Estimates, from a fitted model

For each compound: ML-estimated formation enthalpy [eV/atom]; ML-estimated average volume per atom [Å³]; ML-estimated thermal conductivity [W/(m K)]; ML-estimated highest zone-centre phonon frequency [cm⁻¹]
Se8Te3Zn2: -0.25, 27, 0.82, 240
SbCl: -0.55, 30, 1.24, 230
Cl6Cs2GdK: -2.48, 35, 0.84, 260
F4KN: -1.45, 15.8, 1.19, 1100
MnPd6Sb: -0.40, 15.4, 25.0, 210
F7HoKY: -4.16, 14.2, 1.92, 510
Mg2N: -0.71, 14.3, 60, 520
N3O: 0.37, 13.7, 2.79, 2200
Os2S2Se4Sn: -0.42, 21, 5.6, 370
P4/mmm Rh5Co3: 0.01, 12.9, 88, 240
NaO4PPb: -2.20, 13.9, 1.46, 1100
Al3Rh: -0.67, 15.0, 9.3, 420
CsZn7: -0.10, 19.9, 21.0, 220
B5H8O12Rb: -1.89, 10.2, 1.61, 3200
Mn1.017Fe0.113Sb: -0.20, 21, 6.3, 220
Ag17Si4: 0.04, 16.5, 47.2, 240